a-Be0.8Ti0.2O1.2/InAs heterojunction by ML-r2SCAN with hybrid band edges (remark: a learned potential made the glass; this method failed a lab check) -> ΔE_c (Be0.8Ti0.2O1.2 relative to InAs) 2.99 eV